Predictions of a model fitted to DFT (not simulated directly).

- tetragonal HfPd₅In₂ in I4/mmm, no. 139: ML-r2SCAN resistivity times mean free path 22.2 ×10⁻¹⁶ Ω m²